Machine-learning estimates for real and hypothetical materials.

ML-DFT-r2SCAN run on Mg2NiN2 [I4/mmm], (101) surface, from the bulk band edges finished: ionization energy = 3.6 eV
ML-DFT-HSE06 run on LiTbP4O12 (11-1) surface [C2/c, #15], from the bulk band edges (remark: 4f levels left out) finished: ionization energy = 10.0 eV
ML-r2SCAN+rVV10 run on BiPS3 (101) surface [Pnma, #62], from the bulk band edges finished: ionization energy = 5.8 eV
ML-DFT-r2SCAN run on Ba2Sc2Se5 (111) surface [C2/m, #12], from the bulk band edges finished: ionization energy = 4.7 eV
ML-r2SCAN+rVV10 run on AgBiSCl2 (023) surface [Cmcm, #63], from the bulk band edges finished: ionization energy = 6.0 eV
ML-DFT-HSE06 run on NaAg2TaS4 (103) surface [I-42m, #121], from the bulk band edges finished: ionization energy = 6.1 eV
ML-DFT-HSE06 run on Sr(OH)2·H2O (011) surface [Pmc21, #26], from the bulk band edges finished: ionization energy = 6.4 eV
ML-DFT-r2SCAN run on Ba2CoTeO6 [P-1], (010) surface, from the bulk band edges finished: ionization energy = 4.4 eV
ML-DFT-HSE06 run on SrCuScTe3 [Cmcm], (011) surface, from the bulk band edges finished: ionization energy = 5.2 eV
ML-DFT-r2SCAN run on Sr3SnO5 [I4/mcm], (101) surface, from the bulk band edges finished: ionization energy = 4.9 eV
ML-DFT-HSE06 run on Bi2GeS4 [R-3m], (0001) surface, from the bulk band edges finished: ionization energy = 6.3 eV
ML-DFT-r2SCAN run on CsRbSi2Te4 (111) surface [Fmm2, #42], from the bulk band edges finished: ionization energy = 4.6 eV
ML-r2SCAN+rVV10 run on AlAs6P2Cl3F48 (131) surface [C2/m, #12], from the bulk band edges finished: ionization energy = 9.7 eV
ML-r2SCAN+rVV10 run on Ba2Cd2As3 (001) surface [C2/m, #12], from the bulk band edges finished: ionization energy = 3.1 eV
ML-DFT-HSE06 run on Sc2Te3 (010) surface [Immm, #71], from the bulk band edges finished: ionization energy = 5.1 eV
ML-DFT-HSE06 run on La3Al2TiO9 (010) surface [C2/m, #12], from the bulk band edges finished: ionization energy = 3.5 eV
ML-r2SCAN+rVV10 run on Ca4Ga4SnSe12 [P-421c], (112) surface, from the bulk band edges finished: ionization energy = 5.9 eV
ML-DFT-HSE06 run on Hf3O2S4 (031) surface [Pnnm, #58], from the bulk band edges finished: ionization energy = 6.8 eV
ML-DFT-HSE06 run on CuWBr6 [P-1], (010) surface, from the bulk band edges finished: ionization energy = 6.6 eV
ML-DFT-HSE06 run on Sr5EuSe6 (100) surface [C2/m, #12], from the bulk band edges finished: ionization energy = 3.6 eV
ML-DFT-HSE06 run on SmTeF (100) surface [P4/nmm, #129], from the bulk band edges (remark: 4f levels left out) finished: ionization energy = 4.9 eV
ML-DFT-HSE06 run on Ni4TiGeO8 (001) surface [C2, #5], from the bulk band edges finished: ionization energy = 6.6 eV
ML-DFT-r2SCAN run on Cd3Sb2O6 [Pbam], (211) surface, from the bulk band edges finished: ionization energy = 5.9 eV
ML-r2SCAN+rVV10 run on Bi3LaSe6 (100) surface [P21/m, #11], from the bulk band edges finished: ionization energy = 5.1 eV
ML-DFT-HSE06 run on MnC2O4·2H2O [C2/c], (100) surface, from the bulk band edges finished: ionization energy = 5.9 eV
ML-DFT-HSE06 run on RaCu2O3 (111) surface [Cmmm, #65], from the bulk band edges finished: ionization energy = 4.8 eV
ML-DFT-HSE06 run on NiGd2O4 (103) surface [Imma, #74], from the bulk band edges finished: ionization energy = 5.4 eV
ML-DFT-HSE06 run on NaSr2YF8 (100) surface [I-4m2, #119], from the bulk band edges finished: ionization energy = 9.9 eV
ML-r2SCAN+rVV10 run on C12H8Ag2FeN8 (001) surface [C2/c, #15], from the bulk band edges finished: ionization energy = 5.2 eV
ML-DFT-HSE06 run on chalcopyrite CdSiSb2 (001) surface, from the bulk band edges finished: ionization energy = 4.9 eV
ML-r2SCAN+rVV10 run on Rb2Sc4Te4PtSe4 (010) surface [Cc, #9], from the bulk band edges finished: ionization energy = 4.8 eV
ML-DFT-HSE06 run on Mg3BaO4 (110) surface [Pmn21, #31], from the bulk band edges finished: ionization energy = 4.9 eV